Neural-network predictions for materials that may not exist (not simulated directly)

We ran ML-r²SCAN+rVV10 with HSE06 band edges on cubic LaSb(100) deposited on monoclinic HfZrO4(001) [ferroelectric hafnia (100)] (remark: this method failed a lab check) and found that its Schottky barrier height for holes is 4.39 eV. When orthorhombic YGe(001) deposited on chalcopyrite AgInTe2(110) is calculated with ML-r²SCAN+rVV10 with HSE06 band edges (remark: this method failed a lab check), the Schottky barrier height for holes is 0.74 eV. We ran ML-r²SCAN+rVV10 with HSE06 band edges on Fddd TiSi2(010) on Fm-3m BaF2(111) (remark: this method failed a lab check) and found that its Schottky barrier height for holes is 6.50 eV. When monoclinic Pt3Si(11-1) deposited on orthorhombic MoO3(100) is calculated with ML-r²SCAN+rVV10 with HSE06 band edges (remark: this method failed a lab check), the Schottky barrier height for holes is 2.94 eV.